These calculated values have been blurred a little, so none is exact

{"compound": "β-gallia", "system": "zinc–vacancy defect pair (Zn_{Ga}–v_{O})", "method": "approximate DFT-HSE06", "binding energy E_b for Zn_{Ga}^{-} + v_{O}^{2+} ⇌ (Zn_{Ga}-v_{O})^{+} (energy cost of separating the pair) [eV]": 1.18}
{"compound": "4H-carborundum", "system": "beryllium–beryllium defect pair (Be_{Si}–Be_{Si})", "method": "approximate DFT-HSE06", "remark": "Be_Si–Be_Si can rearrange into a lower defect", "binding energy E_b for Be_{Si}^{2-} + Be_{Si}^{-} ⇌ (Be_{Si}-Be_{Si})^{3-} (energy cost of separating the pair) [eV]": -0.39}
{"compound": "monoclinic HfO2", "space_group": "P21/c", "system": "Ba on Hf's site next to Sr on Hf's site", "method": "approximate DFT-HSE06", "binding energy E_b for Fermi level at the conduction band minimum (energy cost of separating the pair) [eV]": -0.36}